# Neural-network predictions for materials that may not exist (not calculations)

1. As1 Dy1 O6 Sr2 [P2_1/c]: ML-r2SCAN meta-GGA bulk elastic modulus 157 GPa